Estimates from a network trained on simulations for known or invented materials.

When MnCr7O20 (P-3) is calculated with ML-r²SCAN+U, the predicted electronic band gap is 1.2 eV.

We ran ML-r²SCAN on a neutral aluminum vacancy defect (Vac(Al)) in MnPt9Al2 (P4/mmm) (aluminum chemical potential at its upper limit) and found that its energy of formation is 3.5 eV.

When the In0.5625Ga0.4375P/Al0.8125Ga0.1875As0.75Sb0.25 interface grown on GaAs(001) is calculated with ML-HSE06 with spin–orbit coupling (remark: this method failed a lab check), the band offset VBM(first layer) − VBM(second layer) is -0.5 eV.

When a HfRh3/6H-SiC(0001) Schottky contact is calculated with ML-r²SCAN with HSE06 band edges (remark: this method failed a lab check), the n-type barrier height is 1.2 eV.

When In0.5Ga0.5P/Al0.3125Ga0.6875As on Ge(110) is calculated with ML-HSE06 with spin–orbit coupling (remark: this method failed a lab check), the band offset CBM(second layer) − CBM(first layer) is 0.1 eV.

When CuAlTeS (Cc) is calculated with ML-r²SCAN, the electron effective mass m* is 0.3 mₑ.

When P4mm PbTiO3(100) on Pm-3m BaSnO3(100) is calculated with ML-r²SCAN+rVV10 with HSE06 band edges, the band offset VBM(film) − VBM(substrate) is 1.2 eV.

When BaMgMo3O8 (P63mc) is calculated with ML-r²SCAN+U, the formation energy is -2.4 eV/atom.